Machine-learning estimates, not calculations

SnO2 in P42/mnm, Te migration by the vacancy mechanism, rutile, on O's site, paired with a vacancy of O, charge +2
functional: surrogate r²SCAN
migration barrier: 2.66 eV

Mo in Im-3m, Sb migration by the vacancy mechanism, bcc, on Mo's site, paired with a vacancy of Mo
functional: ML-r²SCAN
migration barrier: 1.73 eV

zinc-blende GaAs in F-43m, Si on As's site next to Y on Ga's site
functional: estimated HSE06
remark: shallow levels aren't counted
transition level above valence band (0/-1): 0.24 eV

HfZrO₄ in Pc, oxygen–rhenium complex (Oᵢ–Re_{Zr}), ordered arrangement of the alloy atoms
functional: ML-HSE06
remark: shallow levels aren't counted
transition level above valence band (-4/-5): 5.21 eV

monoclinic HfO₂, vacancy–phosphorus complex (V_{Hf}–P_{O})
functional: ML-predicted HSE06
binding energy (positive if they attract) (P_O(+3) + v_Hf(-2) → P_O–v_Hf(+1)): 7.21 eV

zinc-blende SiGe in F-43m, beryllium–arsenic complex (Be_{Si}–As_{Ge}), ordered arrangement of the alloy atoms
functional: surrogate HSE06
binding energy (positive if they attract) (between neutral defects): 2.09 eV

4H-SiC in P63mc, F on Si's site next to Mo on Si's site
functional: ML-estimated HSE06
binding energy (positive if they attract) (Fermi level at the conduction band's bottom): 1.27 eV

quartz (SiO₂) in P3₂21, iron–magnesium complex (Feᵢ–Mg_{Si})
functional: ML-predicted HSE06
binding energy (positive if they attract) (Mg_Si(-2) + Fe_i(0) → Mg_Si–Fe_i(-2)): 0.53 eV

β-Ga₂O₃, diffusion of oxygen-site arsenic via oxygen vacancies, singly negative
functional: estimated r²SCAN
migration barrier: 3.71 eV

β-Si₃N₄, yttrium–lanthanum complex (Y_{Si}–La_{Si})
functional: ML-estimated HSE06
binding energy (positive if they attract) (Fermi level at the valence band's top): 0.73 eV

HfSiO4 in I41/amd, Mg on Si's site next to interstitial Cu
functional: surrogate HSE06
binding energy (positive if they attract) (Mg_Si(-2) + Cu_i(+2) → Mg_Si–Cu_i(0)): 2.41 eV

bixbyite Y₂O₃, zirconium–tantalum complex (Zr_{Y}–Ta_{Y})
functional: estimated HSE06
remark: shallow levels aren't counted
transition level below conduction band (+3/+2): 1.44 eV